orthorhombic K2PO2N in Cmcm, No. 63 was studied in ML-r2SCAN meta-GGA, where its r2SCAN-BTE orientationally averaged lattice thermal conductivity at 300 K in the isotopically pure limit equals 2.12 W m⁻¹ K⁻¹. Within ML-r2SCAN meta-GGA, monoclinic Na2CdPtO4 in P2/m, No. 10 is found to have a r2SCAN-BTE orientationally averaged lattice thermal conductivity at 300 K in the isotopically pure limit of 10.5 W m⁻¹ K⁻¹.